compound & symmetry & method & abs. cross section per particle volume (small sphere in water, 400–700 nm) [μm²/μm³] \\
\hline
monoclinic Y$_3$GdAg intermetallic & C2/m & ML-DFT (r2SCAN) & 21.4 \\
orthorhombic yttrium scandium copper phosphide Y$_4$Sc$_3$Cu$_3$P$_2$ & Amm2 & ML-DFT (r2SCAN) & 20.7 \\
Ca3MgAl & Cmcm & ML-DFT (r2SCAN) & 34.6 \\
TaZnSe2 & R-3m & ML-r2SCAN+rVV10 & 16.1 \\
tetragonal La$_8$Dy$_7$Mn$_{17}$Si$_2$Ge$_{14}$ & I$\bar{4}$m2 & ML-DFT (r2SCAN) & 14.1 \\
tetragonal manganese carbide Mn$_2$C & P4/nmm & ML-DFT (r2SCAN) & 14.7 \\
tetragonal Sc$_2$MgAg intermetallic & P4/mmm & ML-DFT (r2SCAN) & 26.3 \\
orthorhombic chromium boride Cr$_2$B$_3$ & Imm2 & ML-DFT (r2SCAN) & 13.3 \\
cubic OCu$_2$Zn & F$\bar{4}$3m & ML-DFT (r2SCAN) & 25.3 \\
GeAs8Pd7Pt2 & Cm & ML-DFT (r2SCAN) & 15.2 \\
tetragonal platinum boride Pt$_4$B & P4/nmm & ML-DFT (r2SCAN) & 18.0 \\
rhombohedral YGa$_7$ intermetallic & R$\bar{3}$m & ML-DFT (r2SCAN) & 6.59 \\
tetragonal hafnium arsenide HfAs$_2$ & P4/nmm & ML-DFT (r2SCAN) & 11.2 \\
L12 GdAl$_3$ & - & ML-DFT (r2SCAN) & 10.2 \\
Ba2Ca3As5Pt5 & R-3m & ML-DFT (r2SCAN) & 19.7 \\
orthorhombic Y$_5$Ni$_3$RuPt$_4$ intermetallic & Pmmm & ML-DFT (r2SCAN) & 15.3 \\